{"compound": "Pt2Ca3Si4", "space_group": "No. 12", "method": "ML-r2SCAN", "S-wave velocity VS [km/s]": 2.83}
{"compound": "Sn4Ca", "space_group": "I4/mmm", "method": "ML-r2SCAN", "S-wave velocity VS [km/s]": 1.73}
{"compound": "Pd7Ag2Zn9Sc3Mg", "space_group": "No. 225", "method": "ML-r2SCAN", "S-wave velocity VS [km/s]": 2.07}
{"compound": "Zn7Au2Pd2", "space_group": "No. 225", "method": "ML-r2SCAN", "S-wave velocity VS [km/s]": 1.64}
{"compound": "AgGaAlCsF8", "space_group": "No. 74", "method": "ML-r2SCAN", "S-wave velocity VS [km/s]": 2.39}
{"compound": "In5YLa4", "space_group": "No. 123", "method": "ML-r2SCAN", "S-wave velocity VS [km/s]": 1.83}
{"compound": "GdMn4BPdPt8", "space_group": "No. 2", "method": "ML-r2SCAN", "S-wave velocity VS [km/s]": 2.05}
{"compound": "Li5HgSbO6", "space_group": "P3", "method": "ML-r2SCAN", "S-wave velocity VS [km/s]": 2.86}
{"compound": "RuHfSc", "space_group": "No. 71", "method": "ML-r2SCAN", "S-wave velocity VS [km/s]": 2.58}
{"compound": "C18H18Eu2Ta2O22", "space_group": "No. 2", "method": "ML-r2SCAN+rVV10", "S-wave velocity VS [km/s]": 2.21}
{"compound": "Ba2MgNi6", "space_group": "P-3m1", "method": "ML-r2SCAN", "S-wave velocity VS [km/s]": 2.02}
{"compound": "Ta3Pb2S6", "space_group": "No. 190", "method": "ML-r2SCAN", "S-wave velocity VS [km/s]": 2.04}
{"compound": "Ba6AlPRh8", "space_group": "P4/mmm", "method": "ML-r2SCAN", "S-wave velocity VS [km/s]": 1.66}
{"compound": "Hf2N3S", "space_group": "No. 156", "method": "ML-r2SCAN+rVV10", "S-wave velocity VS [km/s]": 2.75}
{"compound": "V9Nb3Sb16O16", "space_group": "No. 160", "method": "ML-r2SCAN", "S-wave velocity VS [km/s]": 2.27}
{"compound": "MgCaSi2", "space_group": "No. 62", "method": "ML-r2SCAN", "S-wave velocity VS [km/s]": 4.23}
{"compound": "AlPtGe", "space_group": "No. 31", "method": "ML-r2SCAN", "S-wave velocity VS [km/s]": 2.32}
{"compound": "Ca8Ta7O24", "space_group": "P3m1", "method": "ML-r2SCAN", "S-wave velocity VS [km/s]": 3.37}
{"compound": "C14H15O22S4Sc3", "space_group": "P-1", "method": "ML-r2SCAN+rVV10", "S-wave velocity VS [km/s]": 2.76}
{"compound": "RuV2N", "space_group": "No. 160", "method": "ML-r2SCAN", "S-wave velocity VS [km/s]": 4.23}
{"compound": "SnIrTe", "space_group": "No. 29", "method": "ML-r2SCAN", "S-wave velocity VS [km/s]": 2.55}
{"compound": "Ce2ScGa2Sn", "space_group": "P-62m", "method": "ML-r2SCAN", "S-wave velocity VS [km/s]": 2.52}
{"compound": "Zn7Sb3O2", "space_group": "No. 139", "method": "ML-r2SCAN", "S-wave velocity VS [km/s]": 1.80}
{"compound": "Pd2N2F3", "space_group": "C2/m", "method": "ML-r2SCAN+rVV10", "S-wave velocity VS [km/s]": 1.63}
{"compound": "Y8SnAs4S3", "space_group": "I4/mmm", "method": "ML-r2SCAN", "S-wave velocity VS [km/s]": 3.22}
{"compound": "AuSc6C", "space_group": "No. 148", "method": "ML-r2SCAN", "S-wave velocity VS [km/s]": 2.83}
{"compound": "Ti2Ga2Hf", "space_group": "P4/m", "method": "ML-r2SCAN", "S-wave velocity VS [km/s]": 3.12}
{"compound": "Ga3TlAs4", "space_group": "No. 215", "method": "ML-r2SCAN+rVV10", "S-wave velocity VS [km/s]": 2.52}
{"compound": "SnZnCuS4", "space_group": "No. 74", "method": "ML-r2SCAN", "S-wave velocity VS [km/s]": 2.57}
{"compound": "Al2ZnHf6", "space_group": "No. 6", "method": "ML-r2SCAN", "S-wave velocity VS [km/s]": 2.45}
{"compound": "Sc3Zr2HfTe3P3", "space_group": "No. 25", "method": "ML-r2SCAN", "S-wave velocity VS [km/s]": 3.09}
{"compound": "ZnRu5Ti6", "space_group": "No. 71", "method": "ML-r2SCAN", "S-wave velocity VS [km/s]": 3.50}